Estimated by a model fitted to DFT

monoclinic HfO2 (space group No. 14), nitrogen at an interstitial site adjacent to vanadium at an interstitial site
functional: ML-estimated HSE
remark: shallow levels aren't counted
transition level above valence band (0/-1): 3.95 eV